These calculated values have been blurred a little, so none is exact

monoclinic HfO2, substitutional W on the Hf site paired with an interstitial O atom at nearest-neighbour distance by approximate HSE06 (remark: the host may rearrange around W_Hf–O_i(-3)) → fixed-charge binding energy for W_Hf(-1) + O_i(-2) → W_Hf–O_i(-3) -0.03 eV